Estimated by a model fitted to DFT

Formula  Method  Work of separation [J/m²]
Nb3Au(111) [Pm-3n]/NbIr(101) [P4/mmm]  ML-r2SCAN+rVV10  4.26
magnesium germanium phosphide (110) [I-42d]/bismuth oxyselenide (101) [I4/mmm]  ML-r2SCAN+rVV10  0.6
indium(110) [I4/mmm]/titanium trialuminide (001) [I4/mmm]  ML-r2SCAN+rVV10  2.22
P-3m1 Co2AlSi2(01-11) on P4/mmm FePt(001)  ML-r2SCAN+rVV10  4.65